Estimated by a model fitted to DFT

## Fd-3m C(100) with a Pm-3m TmTl(100) overlayer
ML-predicted r2SCAN+rVV10 results
remark: this method failed a lab check: work of separation
work of interfacial separation: 4.4 J/m²